Q: What does ML-r2SCAN+rVV10 give for yttrium oxyorthogermanate (P2_1/c)?
A: The formation energy is -3.22 eV atom⁻¹.

Q: What does ML-HSE06 give for RbLuMnS3 (Cmcm)?
A: The predicted E_gap is 3.19 eV.

Q: What does ML-r2SCAN give for calcium yttrium nitride (Ca3Y2N4) (C2/c)?
A: The static dielectric constant κ is 25.9.

Q: What does ML-HSE06 give for Y2MnSbO7 (C2/m)?
A: The ion-clamped dielectric constant is 4.25.

Task: estimate the ML-r2SCAN result for amorphous SiO2/HfO2 with an oxide layer of 50% Tc and 50% Pa, at 3.6×10¹⁴ cations/cm² (remark: a learned potential made the glass; this method failed a lab check; the HfO2 is largely crystalline).
Answer: gate threshold voltage shift -0.269 V

Task: estimate the ML-r2SCAN+rVV10 result for HgCo2O4 (Fd-3m).
Answer: formation energy -1.07 eV atom⁻¹

Task: estimate the ML-r2SCAN with HSE06 band edges result for a Nb3Sb/Si(111) Schottky contact (remark: this method failed a lab check).
Answer: electron Schottky barrier 0.34 eV

Task: estimate the ML-r2SCAN result for indium protactinium nitride (InPa3N6) (Cmc2_1).
Answer: shear modulus μ 68 GPa

Task: estimate the ML-r2SCAN result for amorphous HfSiO4 with a Sb3Be overlayer (remark: a learned potential made the glass).
Answer: work of separation with slabs frozen at the interface geometry 0.81 J m⁻²

Q: What does ML-r2SCAN give for the Sc-W-Mo compound ScW7Mo24 (Fm-3m)?
A: The B0 is 274 GPa.

Q: What does ML-r2SCAN give for a dilute Mn solute in Rh (Fm-3m)?
A: The solution energy relative to the elemental solute is -0.84 eV.

Q: What does ML-r2SCAN give for the Ga-Cu-Ni-Ag compound GaCu23Ni5Ag3 (P-6)?
A: The plasma frequency ωp is 5.39 eV.

Q: What does ML-r2SCAN give for the La-Zn-Ag-Pt compound La2Zn2Ag11Pt4 (P1)?
A: The shear modulus μ is 30.4 GPa.

Task: estimate the ML-r2SCAN result for a (010) slab of lithium lanthanum sulfide (LiLaS2) (Pna2_1).
Answer: ionization energy 5.75 eV

Q: What does ML-r2SCAN give for a (101) slab of barium nickel carbide (BaNi2C2) (P4/mbm)?
A: The vacuum work function is 2.42 eV.

Task: estimate the ML-r2SCAN+rVV10 with HSE06 band edges result for P-3m1 Sm2O2Se(01-11) on P41212 TeO2(110) (remark: 4f levels left out).
Answer: valence-band offset (Sm2O2Se minus TeO2) 1.41 eV

Q: What does ML-HSE06 with spin–orbit coupling give for the junction between AlAsSb (Sb fraction 0.375) and Al0.4375Ga0.5625As0.75Sb0.25, strained to In0.25Al0.75As (001) (remark: this method failed a lab check)?
A: The valence-band offset (AlAs0.625Sb0.375 minus Al0.4375Ga0.5625As0.75Sb0.25) is -0.08 eV.

Q: What does ML-r2SCAN+U give for nickel manganese indium selenide (NiMnIn2Se6) (R3)?
A: The B0 is 64 GPa.

Task: estimate the ML-r2SCAN result for Zr12Al5Zn3In2Pt18 (P4/mmm).
Answer: shear modulus μ 51 GPa

Q: What does ML-r2SCAN+rVV10 give for erbium titanium sulfide (Er2TiS5) (Pnma) (at T = 300 K)?
A: The isotopically pure lattice thermal conductivity is 3.4 W/m·K.

Q: What does ML-r2SCAN give for a (10-13) slab of lanthanum copper selenide (LaCuSe2) (P6_3/mmc) (from the bulk band edges)?
A: The ionization energy is 4.91 eV.

Q: What does ML-r2SCAN+rVV10 give for a (001) slab of cadmium tin telluride (Cd4SnTe2) (I4/mmm)?
A: The surface energy γ is 0.32 J m⁻².

Q: What does ML-HSE06 give for calcium palladium vanadium oxide (Ca2PdV2O8) (P-1)?
A: The predicted E_gap is 3.20 eV.

Task: estimate the ML-r2SCAN with HSE06 band edges result for a Sc3In/AlGaN2(10-10) Schottky contact (remark: this method failed a lab check).
Answer: electron Schottky barrier 1.56 eV